# Values estimated by a neural network

| Formula | Space group | Case | Theory | Remark | Result |
|---|---|---|---|---|---|
| (121) V$_4$In$_3$PdRh$_2$ surface | I4/m, tetragonal | - | ML-r2SCAN | - | work function 4.39 eV |
| Na(110)/MoB$_2$(10$\bar{1}$4) (rhombohedral MoB$_2$ type) | - | - | ML-r²SCAN+rVV10 | this method failed a lab check | work of separation 1.60 J/m² |
| body-centered cubic Nb | - | In at infinite dilution | ML-r2SCAN | - | heat of solution from its element -0.33 eV |
| Y3AlO6 | Cmc21 | Zr on Y's site | ML-r²SCAN with HSE06 band edges | further charges may be stable | transition level above valence band (0/-1) 5.54 eV |